Approximate values: calculated results with some random noise added.

Approximate dielectric-dependent hybrid + SOC conduction band lineup (PbTiO$_{3}$ measured from KTaO$_{3}$) for the interface of KTaO$_{3}$ with PbTiO$_{3}$, strained to KTaO$_{3}$ (001) (remark: this method failed a lab check: barrier for electrons): -0.10 eV.
Checked the approximate HSE06 + SOC conduction band lineup (In$_{0.625}$Ga$_{0.375}$As$_{0.125}$P$_{0.875}$ measured from InP) for the interface of InP with In$_{0.625}$Ga$_{0.375}$As$_{0.125}$P$_{0.875}$, strained to InP (110) and got -0.18 eV.
For the interface of Ga$_{0.5}$In$_{0.5}$P with Ga$_{0.0625}$Al$_{0.9375}$As, strained to GaAs (001), the approximate HSE06 + SOC conduction band lineup (Al$_{0.9375}$Ga$_{0.0625}$As measured from In$_{0.5}$Ga$_{0.5}$P) is about 0.0 eV.
In approximate HSE06 + SOC, the conduction band lineup (Si$_{0.3125}$Ge$_{0.6875}$ measured from Si$_{0.1875}$Ge$_{0.8125}$) associated with the interface of Ge$_{0.8125}$Si$_{0.1875}$ with Ge$_{0.6875}$Si$_{0.3125}$, strained to Ge$_{0.9375}$Sn$_{0.0625}$ (001) is -0.05 eV.
Checked the approximate HSE06 + SOC conduction band lineup (In$_{0.3125}$Ga$_{0.6875}$As$_{0.9375}$P$_{0.0625}$ measured from In$_{0.875}$Al$_{0.125}$P) for the interface of Al$_{0.125}$In$_{0.875}$P with In$_{0.3125}$Ga$_{0.6875}$As$_{0.9375}$P$_{0.0625}$, strained to InP (001) and got -0.24 eV.
